All results below come from a machine-learned surrogate that estimates what the named method would give; none is a calculation or measurement. Some random noise has been added.

[estimated HSE06] The binding energy (energy released when two neutral defects form a neutral pair) for a complex of one Al atom adsorbed on the sheet and W occupying one Mo site at nearest-neighbour separation in single-layer MoS2 is 2.0 eV.
Estimated HSE06 | the Ba_{Cu}-P_{O} associate in cuprite red copper oxide | E_bind (energy released on pairing) for neutral pair from neutral constituents | 0.7 eV
The binding energy (positive if they attract) (between neutral defects) obtained with estimated HSE06 for Li on Zr's site next to interstitial S in monoclinic ZrO2 (P21/c) is 4.16 eV.
Q: What is the estimated HSE06 binding energy (neutral pair from neutral constituents, positive if bound) for Y on Al's site next to interstitial Zn in theta-Al2O3 (C2/m)? A: about 0.1 eV.
The table lists the estimated HSE06 binding energy (cost of moving the two defects far apart, all species neutral) for a pair of adjacent defects in single-layer MoS2 comprising a single O adatom and a single As atom replacing Mo as about 1.12 eV.
Using estimated HSE06, we find that the pair binding energy (neutral pair from neutral constituents, energy released on pairing) for the complex formed by a gold dopant on an yttrium site and lithium at an interstitial site in cubic Y2O3 is 5.03 eV.
[estimated HSE06] The association energy (neutral pair from neutral constituents, energy released on pairing) for a Si atom occupying an O lattice site next to an As atom occupying a Hf lattice site (Si_{O}–As_{Hf}) in monoclinic hafnium oxide is 5.40 eV.
Estimated HSE06 predicts the association energy (neutral defects, positive if bound) for interstitial Pd complexed with O-site S in B4 ZnO to be 0.3 eV.
The table lists the estimated HSE06 association energy (energy released on pairing, with all species neutral) for an extra Ru atom on the monolayer immediately neighbouring B at a site normally held by W in single-layer WS2 as 4.51 eV.
In the case of Ag on the In site complexed with Co in an interstitial position in bixbyite In$_{2}$O$_{3}$, the association energy for neutral pair from neutral constituents (positive means attraction) from estimated HSE06 is about 3.25 eV.
Checked the estimated HSE06 E_bind (neutral pair from neutral constituents, > 0 is attractive) for the (N_Se–Sb_Se) defect complex in zinc-blende ZnSe (F-43m) and got 1.1 eV.
The estimated HSE06 pair binding energy (energy of the isolated neutral defects minus that of the neutral pair) for the Cl_S substitutional defect with the Co-on-W substitution as its nearest neighbour in single-layer WS2 is about 3.0 eV.
When hafnium-site titanium adjacent to the tungsten interstitial in ferroelectric orthorhombic hafnium dioxide is treated with estimated HSE06, the binding energy Eb (> 0 is attractive) for neutral pair from neutral constituents is 2.1 eV.
